At the ML-r2SCAN level, Ir3GeCu2B3 (#38) shows a Young's modulus of 232 GPa. According to ML-r2SCAN, NbErC2 (#62) has a Young's modulus of 294 GPa. According to ML-r2SCAN, Gd2Sr21O24 (#215) has a Young's modulus of 134 GPa. According to ML-r2SCAN, EuMgCo3 (R-3m) has a Young's modulus of 84 GPa. At the ML-r2SCAN level, Tl3Ti4La3Sb2O22 (#26) shows a Young's modulus of 184 GPa. At the ML-r2SCAN level, Ho3AlMo3 (Pnma) shows a Young's modulus of 115 GPa. At the ML-r2SCAN level, WCu3Sr3Ba6O15 (#12) shows a Young's modulus of 112 GPa. According to ML-r2SCAN, Fe2SbAs (Pmmn) has a Young's modulus of 128 GPa. According to ML-r2SCAN, AgCaGe (#194) has a Young's modulus of 75 GPa. At the ML-r2SCAN+rVV10 level, RePdNb (#194) shows a Young's modulus of 252 GPa. According to ML-r2SCAN, Au4Hg6Ca (#187) has a Young's modulus of 26.2 GPa. According to ML-r2SCAN+rVV10, Tb2NBr3 (#12) has a Young's modulus of 42.1 GPa. At the ML-r2SCAN+rVV10 level, V2PtO6 (#12) shows a Young's modulus of 115 GPa. At the ML-r2SCAN level, MgIn2O6 (P42/mnm) shows a Young's modulus of 149 GPa. At the ML-r2SCAN+rVV10 level, Ba4Cu (Cmce) shows a Young's modulus of 15.1 GPa. At the ML-r2SCAN+rVV10 level, Nb2AgS4 (#12) shows a Young's modulus of 70 GPa.